Estimates, from a fitted model

Table. ML-estimated characteristic Debye temperature [kelvin].
Nb0.66Cr2.34 491
GdFe4Ti12 368
WGaPd2 256
FeIrBSi 403
SmSiRh (Pnma, no. 62) 290
Mo5P1.3B1.7 480
Fe2.15Ir4.75Ni0.25Ge2 275
Be9Hg5Se2S12 300
Nd2TeI2 140
Si2.91Hf0.09N4 899
SrTi0.9Ga0.1Ge 290
BaTi14P10 476
TmAl4V2 494
C5H6N2O5Sr 317
La2Te2O7 298
HoAlPd2 236
Y3NiAu5 206
Sr3Cl5 238
Zr5Os2Pd3 278
Ca3As6N8O6 393
YbAs2 247
R-3 TmV6S8 395
CsCTeN 112
C2/c NaSi0.61Ge0.39 283
FeO0.0266S1.3034 300
Nd0.1Gd0.9 171
YV4Pt3O12 464
AgSrTe3Y 185
LaSi0.25Pt1.75 219
MgAg2SnSe4 179
TaTiRh 326
YAgC2 362